# Estimates from a network trained on simulations for materials that may not exist (not first-principles results)

MgS2(101) [Pnnm] | ML-r2SCAN+rVV10 | valence band maximum below the vacuum level: 5.75 eV